Surrogate-model predictions

Crystal & Theory & Remark & Work per unit area to separate the interface into two free surfaces [J m-2] \\
\hline
Mo$_{2}$C (111)/RuIn$_{3}$ (001) interface & surrogate r2SCAN+rVV10 & this method failed a lab check: work of separation & 2.9 \\